Output of a DFT surrogate (not simulated directly):

| Crystal | Functional | Interface energy [J/m²] |
|---|---|---|
| LaSi–ZnS(001) interface | ML-r2SCAN | -1.43 |
| YPt2 on c-BN(001) | ML-r2SCAN | 3.27 |
| V₃Sb–Cd₂SeTe(001) interface | ML-r2SCAN | 0.87 |
| Ni₂Ge–AlN(0001) interface | ML-r2SCAN | 2.17 |
| Pt₂Sn₃–Ge(100) interface | ML-r2SCAN | 0.68 |
| CuTe on InP(110) | ML-r2SCAN | 0.41 |
| YSi–AlP(110) interface | ML-r2SCAN | -0.14 |
| CuSe2 on InGaP2(001) | ML-r2SCAN | 0.00 |
| MoSi₂–H-terminated diamond(111) interface | ML-r2SCAN | 1.31 |
| ScRu on GaN(0001) | ML-r2SCAN | 0.83 |
| Zr₃Si₂–BAs(001) interface | ML-r2SCAN | 0.64 |
| NiZn–c-BN(110) interface | ML-r2SCAN | 3.70 |
| Ti–CdS(0001) interface | ML-r2SCAN | -1.93 |
| Ti₂In₅–SiGe(110) interface | ML-r2SCAN | 0.79 |
| V₃Rh–AlP(110) interface | ML-r2SCAN | 0.96 |
| CaAu₅–InGaAs₂(001) interface | ML-r2SCAN | 0.17 |
| NbAu₂–InGaP₂(110) interface | ML-r2SCAN | 0.99 |
| YNi–AlAs(001) interface | ML-r2SCAN | -0.75 |
| Pt₃Pb–Ge(111) interface | ML-r2SCAN | -1.08 |
| Pd₂B–CdZnTe₂(110) interface | ML-r2SCAN | 0.58 |
| VCoSi on diamond(001) | ML-r2SCAN | 4.43 |
| NbPtSi–InAs(100) interface | ML-r2SCAN | 1.19 |
| VB₂–AlGaSb₂(001) interface | ML-r2SCAN | 1.60 |
| GdSi–O-terminated diamond(100) interface | ML-r2SCAN | -3.95 |
| MgGa₂–ZnO(0001̄) interface | ML-r2SCAN | -2.47 |
| WRh₃–3C-SiC(110) interface | ML-r2SCAN | 1.81 |
| Pd₃Sn–InAlAs₂(110) interface | ML-r2SCAN | 0.51 |
| ZrAg–CdSe(0001) interface | ML-r2SCAN | -0.74 |
| Mo₃Os–AlP(001) interface | ML-r2SCAN | 1.36 |
| CoSi2 on InGaAs2(110) | ML-r2SCAN | 1.49 |
| TiCo₃–AlP(001) interface | ML-r2SCAN | 0.95 |
| PdSi–ZnS(001) interface | ML-r2SCAN | 1.03 |